Output of a DFT surrogate for materials that may not exist (not calculations):

Task: estimate the ML-r²SCAN+rVV10 result for the (110) surface of In7AlP8 (F-43m).
Answer: specific surface energy 0.85 J/m²